Machine-learning estimates

With ML-r2SCAN+rVV10 with HSE06 band edges, we obtain for monolayer MoSe2 on Tl(10-10) (remark: this method failed a lab check) an n-type SBH of 0.39 eV.